Machine-learning estimates for materials that may not exist (not first-principles results)

Calculations on the (111) surface of La3In (Pm-3m) with ML-DFT-r2SCAN yield an electron work function of 3.1 eV.
Calculations on a (11-4)-oriented PdBa4As surface (P2/m) with ML-DFT-r2SCAN yield an electron work function of 2.3 eV.